Rough figures, taken from calculations and perturbed at random

{"formula": "wurtzite AlN", "sg": "P63mc", "case": "C atom occupying a N site", "xc": "approximate HSE06", "remark": "C_N(+5) may not be converged; C_N(+4) may not be converged", "transition level above valence band (+5/+4) [eV]": 0.16}
{"formula": "α-Al2O3", "case": "first-neighbour pair formed by F occupying one O site and the Al monovacancy", "xc": "approximate HSE06", "transition level above valence band (0/-1) [eV]": 1.09}
{"formula": "Hf0.5Zr0.5O2 in hafnia's polar orthorhombic form, with Hf and Zr in alternate (001) planes", "case": "O vacancy", "xc": "approximate HSE06", "location of ε(0/-1) above the valence band edge [eV]": 4.9}
{"formula": "diamond (C)", "case": "Be on C's site next to a vacancy of C", "xc": "approximate HSE06", "transition level above valence band (-1/-2) [eV]": 2.72}